Machine-learning estimates, not calculations

formula  method  remark  work of separation [J/m²]
germanium(110) with a zirconium nitride (100) overlayer  surrogate r2SCAN+rVV10  this method failed a lab check: work of separation  1.9
BaAgP(10-10) with a cubic cadmium sulfide (110) overlayer  surrogate r2SCAN+rVV10  -  0.62
Fm-3m Cu(111) on F-43m AlSb(111)B  surrogate r2SCAN+rVV10  this method failed a lab check: work of separation  1.73
tetragonal hafnium oxide (100) with a copper gallium sulfide (110) overlayer  surrogate r2SCAN+rVV10  -  1.42
P63/mmc Ti(0001) on P63/mmc Ti2AlC(0001)  surrogate r2SCAN+rVV10  -  4.34
c-BN(110) with a rhodium(III) sulfide (010) overlayer  surrogate r2SCAN+rVV10  -  0.72
cubic tantalum nitride (100) with a holmium(10-10) overlayer  surrogate r2SCAN+rVV10  -  2.78
Ccce AuSn4(001) on P213 PtAl(100)  surrogate r2SCAN+rVV10  -  1.58
I4/mcm Ta2B(101) on Fm-3m NiO(100)  surrogate r2SCAN+rVV10  this method failed a lab check: work of separation  2.36
palladium(111) bonded to scandium nitride (001)  surrogate r2SCAN+rVV10  this method failed its lab check  2.16
barium hexafluorosilicate (10-10) with a niobium arsenide (001) overlayer  surrogate r2SCAN+rVV10  this method failed a lab check: work of separation  0.43
c-BN(100) with a Gd2BiO2(001) overlayer  surrogate r2SCAN+rVV10  this method failed a lab check: work of separation  3.14
KLaO2(10-14) with an aluminum antimonide (110) overlayer  surrogate r2SCAN+rVV10  -  0.77
calcium(001) bonded to magnesium silicon nitride (100)  surrogate r2SCAN+rVV10  this method failed its lab check  1.77
Os(0001) on Al-ended LiAlO2(101) (γ-LiAlO2 structure)  surrogate r2SCAN+rVV10  this method failed a lab check: a work of adhesion's change between two substrates  1.72
LaZn5(10-10) with a magnesium(0001) overlayer  surrogate r2SCAN+rVV10  -  1.8